Machine-learned estimates follow: all values approximate what the named method would give, and none is a calculation or measurement. Some random noise has been added.

ML-estimated r2SCAN+rVV10 | the Ag(001)/Ta-ended 211 MAX-type Ta2AlC(0001) interface with a sheet density of 2.0e14 Si atoms per cm² (remark: this method has passed no lab check, and failed one on pairs that react) | relaxed separation energy per unit area | about 3.19 J/m²
If ML-estimated r2SCAN is used for Ti(0001) deposited over B at a coverage of 0.87 ML on Bi2O3(-101) (bismite structure) (remark: not checked against measurements), the resulting interfacial work of separation is 3.1 J/m2.
Property: interfacial work of separation (both surfaces relaxed, impurity retained by the one that binds it more strongly); system: the Ca(001)/ScB2(10-11) (aluminium diboride structure) junction incorporating H impurities at 2.4e14 cm⁻² (remark: this method has passed no lab check, and failed one on pairs that react); ML-estimated r2SCAN+rVV10 value: about 1.3 J/m2.
The ML-estimated r2SCAN+rVV10 prediction for the relaxed work of separation (cost per unit area of detaching the film, with the impurity on the more favourable face) of Sb(0001) bonded to wurtzite-type AlN(11-20) with 4.7 atoms/nm² of Cl in between (remark: this method failed its lab check) is 0.56 J/m².
We report the ML-estimated r2SCAN+rVV10 relaxed interfacial work of separation for the Au(001)/Si-ended FeSi-type CoSi(111) boundary decorated with 5.3 atoms/nm² of Mg (remark: this method has passed no lab check, and failed one on pairs that react) as 2.6 J/m2.
The short answer is that the ML-estimated r2SCAN relaxed film-substrate work of separation for the NiAl(110)/VSi2(11-21) (C40 structure) interface with a sheet density of 4.8e14 B atoms per cm² (remark: not checked against measurements) is 2.5 J/m².
[ML-estimated r2SCAN] The interfacial work of separation (both surfaces relaxed, impurity retained by the one that binds it more strongly) for Au(111) on rock salt-type NbC(110) with 12.1 Cl atoms per square nanometre where the two meet (remark: not checked against measurements) is about 0.9 J/m².
Our ML-estimated r2SCAN estimate of the work of separation for BaSO4(100) (baryte structure) coated with Ru(0001), with H at a coverage of 0.88 ML at the boundary (remark: not checked against measurements) is 0.1 J/m2.
The relaxed separation work (lower of the values for leaving the impurity on the film or on the substrate) obtained with ML-estimated r2SCAN+rVV10 for Pt3Sn(111) deposited over 13.0 B atoms per square nanometre on S-ended Ti2SC(0001) (211 MAX structure) (remark: this method has passed no lab check, and failed one on pairs that react) is 1.9 J/m².
Based on ML-estimated r2SCAN+rVV10, the impurity-modified work of separation for Al(111)/CrB-type TaB(111) with 5.5e14 H atoms per square centimetre between film and substrate (remark: this method has passed no lab check, and failed one on pairs that react) is estimated at 2.3 J/m2.
ML-estimated r2SCAN puts the relaxed separation work (lower of the values for leaving the impurity on the film or on the substrate) for the Tl(0001)/PtSi(011) (MnP structure) junction incorporating 5.1 B atoms per square nanometre (remark: not checked against measurements) at 0.8 J/m2.
We consider Cu3Au(111) bonded to C49-type TiSi2(111) with S at a coverage of 0.62 ML in between (remark: not checked against measurements), for which the ML-estimated r2SCAN work of separation (relaxed separated slabs minus the joined interface, per unit area, with the impurity on its preferred side) is 0.6 J/m2.
Turning to V(110) on polar orthorhombic hafnia-type ZrO2(110) with 0.67 ML of Zr where the two meet (remark: not checked against measurements), the ML-estimated r2SCAN relaxed film-substrate work of separation amounts to 2.0 J/m2.
For the Ag(001)/TiN(110) (rock salt structure) boundary decorated with a sheet density of 1.1e15 H atoms per cm² (remark: this method has passed no lab check, and failed one on pairs that react), we find the ML-estimated r2SCAN+rVV10 relaxed work of separation (impurity left on the energetically preferred surface) to be about 1.44 J/m².
The relaxed film-substrate work of separation that ML-estimated r2SCAN assigns to Zn(0001)/FeB-type HfSi(111) with 1.3e15 F atoms per square centimetre between film and substrate (remark: not checked against measurements) is 0.1 J/m2.
The ML-estimated r2SCAN+rVV10 prediction for the work of separation (relaxed, with the impurity staying on whichever surface gives the lower energy) of the Cr(110)/NbN(110) (rock salt structure) interface after the addition of an amount of B equivalent to 0.25 ML (remark: this method has passed no lab check, and failed one on pairs that react) is 4.36 J/m2.
